Surrogate-model predictions

At the ML-DFT-HSE06 level, Mn on Hf's site next to Y on Hf's site in HfO2 (space group Pca21) shows a binding energy Eb (Fermi level at the host's own trapped hole's level, energy released on pairing) of -0.2 eV.
According to surrogate DFT-HSE06, Te on O's site next to W on Hf's site in HfZrO4 (space group Pc) (an ordered alloy) (remark: shallow levels aren't counted) has a trap level Et − Ev (2+/4+) of 1.52 eV.